# Properties predicted by machine learning for real and hypothetical materials (not simulated directly)

[ML-r²SCAN] LaAg7Bi5 (Imm2): imaginary part of the interband dielectric function at 0.75 eV = 52